Values estimated by a neural network for real and hypothetical materials:

1. melt-quenched amorphous Hf0.71Nb0.19Zr0.1O2.1: ML-r2SCAN+rVV10 (remark: a learned potential made the glass) elastic modulus (E) 136 GPa